Estimates, from a fitted model

For each compound: ML-estimated band gap [eV]; ML-estimated formation enthalpy [eV/atom]; ML-estimated bulk modulus [GPa]; ML-estimated highest phonon frequency [cm⁻¹]
Cr19Fe2O9F10 (P-1): 1.1, -1.83, 114, 563
HgTeMo2O9: 3.1, -1.55, 48.4, 990
CdZn4Te4S: 2.0, -0.63, 54, 303
SrFBiSe2: 0.77, -1.84, 49.6, 263
Ta2PtS6: 0.74, -0.92, 54, 411
Sb1.5As0.5Te3 (R-3m): 0.31, -0.11, 37.3, 177
Sr2Ca2MgB6S14: 3.3, -1.22, 36.7, 911
Tl0.25Cu7.75SiSe6: 1.4, -0.26, 70, 411